Sn(100) on Sr-terminated SrSnO3(010) was studied in ML-r²SCAN+rVV10 with HSE06 band edges, where its n-type Schottky barrier height equals 0.21 eV.
Within ML-r2SCAN, Ni as a dilute alloying solute in face-centered cubic Ru is found to have an enthalpy of solution from the pure element of 0.38 eV.
Within ML-r2SCAN, LaVO4 (I-42m) is found to have a modulus of rigidity of 34.9 GPa.
Within ML-r2SCAN, trigonal Na2PdC2 (P-3m1) (T = 300 K) is found to have a lattice thermal conductivity κ_pure of isotopically pure material of 7.0 W/m·K.
a Zn0.9375Cd0.0625S0.1875Se0.8125/InxAl1−xAs (x = 0.0625) heterostructure, coherently strained to (001)-oriented GaSb was studied in ML-HSE06+SOC (remark: this method failed a lab check), where its VBO (first layer − the second layer) equals -0.45 eV.
glassy Si0.57B0.23La0.11Y0.09OxNy (N/(N+O) = 0.22) was studied in ML-r2SCAN (remark: a learned potential made the glass), where its total dielectric constant (electronic + ionic) equals 8.1.
O vacancy (v_O) diffusion in rhombohedral In11AsO12 (R-3m) (path: the easiest) was studied in ML-r²SCAN+U on a learned potential's paths, where its migration barrier E_m equals 1.19 eV.
orthorhombic Ba2SeO5 (Pnma) was studied in ML-r²SCAN, without spin-orbit coupling, over all directions, where its electron effective mass equals 0.63 m_e.
Within an ML model of a dielectric-dependent hybrid+SOC, a β-(AlxGa1−x)2O3 (x = 0.375)/β-Al0.5In0.25Ga1.25O3 heterostructure, coherently strained to (001)-oriented β-Al1.5In0.5O3 (remark: this method failed a lab check) is found to have a VBO (first layer − the second layer) of -0.11 eV.
Within ML-HSE06, monoclinic EuTaNbCoO8 (C2/c) is found to have an optical permittivity ε_opt of 5.09.
cubic AlP(110)/rhombohedral Al2O3(01-12), fit 2 was studied in ML-r²SCAN+rVV10 with HSE06 band edges, where its VBO (film − the substrate) equals 3.55 eV.
Within ML-HSE06+SOC, an InxAl1−xAs (x = 0.25)/GaAs1−xSbx (x = 0.8125) heterostructure, coherently strained to (001)-oriented AlAs0.875P0.125 (remark: this method failed a lab check) is found to have a VBO (first layer − the second layer) of -1.31 eV.